Neural-network predictions for real and hypothetical materials (not first-principles results):

Compound & Symmetry & Theory & Normalized volume derivative of the magnetic moment, (V/M)(dM/dV) \\
\hline
ZnCr$_2$O$_{10}$As$_2$ & Pmmn & ML-r2SCAN+U & 0.20 \\